Every entry in this file is a machine-learned estimate of what the listed functional would return, not a calculated or measured result. Some random noise has been added.

The bulk-to-interface transfer energy (dopant energy at the best interface site minus that in the semiconductor) for the Mn interstitial at the Tm (hcp)/SiGe(001) interface (remark: an idealized interface), according to ML-estimated r2SCAN, is about -2.20 eV.
The relaxed work of separation (impurity left on the energetically preferred surface) obtained with ML-estimated r2SCAN for the Ir(111)-on-rock salt-type SrO(110) interface carrying 7.1e14 atoms/cm² of B (remark: not checked against measurements) is 3.3 J/m².
Going by ML-estimated HSE06, the pair binding energy for the 1NN complex of Al occupying one Ge site with Zr at an interstitial site in SiGe (remark: all defects neutral) should be 1.49 eV.
As for a film of Tl(0001) on CrB-type NbB(111) with 0.88 ML of B at the interface (remark: this method has passed no lab check, and failed one on pairs that react), the work of separation (relaxed separated slabs minus the joined interface, per unit area, with the impurity on its preferred side) with ML-estimated r2SCAN+rVV10 comes out at about 1.0 J/m².
